At the ML-r²SCAN+rVV10 level, a (30-1)-oriented surface of Ba2Cd5Mg2Se9 in C2 shows an ionization potential of 5.56 eV.
According to ML-r²SCAN+U, the (100) surface of AlOF in P42/m has an ionization potential of 8.47 eV.
At the ML-r²SCAN+rVV10 level, a (001)-oriented surface of MgP2H4S3O in P-1 shows an ionization potential of 6.33 eV.
According to ML-r2SCAN, a (001)-oriented surface of MgNa2H4 in I4/mmm has an ionization potential of 4.50 eV.
According to ML-r²SCAN+rVV10, a (0001)-oriented surface of BiNi2LiSe4 in R-3m has an ionization potential of 4.04 eV.
According to ML-r2SCAN, a (001)-oriented surface of CrCoMgO4 in P4122 has an ionization potential of 4.72 eV.
According to ML-r²SCAN+rVV10, a (102)-oriented surface of BeZnSi2As4 in I-42m has an ionization potential of 5.22 eV.
According to ML-r²SCAN+rVV10, the (100) surface of Sr2SnS4 in P21/m has an ionization potential of 5.58 eV.
At the ML-r2SCAN level, the (110) surface of Sr2InVO6 in Fm-3m shows an ionization potential of 6.01 eV.
At the ML-r2SCAN level, the (22-1) surface of TlCd2O2(InO3) in P2/m shows an ionization potential of 5.91 eV.
According to ML-r²SCAN+rVV10, a (10-2)-oriented surface of SrAl(HAsS4)(AsS4)·2H2O in P21 has an ionization potential of 5.91 eV.
At the ML-r²SCAN+U+rVV10 level, a (100)-oriented surface of MgCuO2 in C2/m shows an ionization potential of 5.46 eV.
At the ML-r2SCAN level, the (0001) surface of CuTiO3 in R-3 shows an ionization potential of 5.87 eV.
At the ML-r²SCAN+rVV10 level, a (201)-oriented surface of Mg2YGe6SbTe12 in C2/m shows an ionization potential of 4.95 eV.
According to ML-r2SCAN, the (0001) surface of KLa3O5 in P-6m2 has an ionization potential of 2.57 eV.
At the ML-r²SCAN+rVV10 level, a (131)-oriented surface of Sn2Zn3P4S in F222 shows an ionization potential of 5.47 eV.